Output of a DFT surrogate (not first-principles results):

Crystal, Space group, Functional, Energy of formation [eV/atom]
Sr7Mn7Zn7SbP11, "P4/mmm, No. 123", ML-r2SCAN meta-GGA, -0.84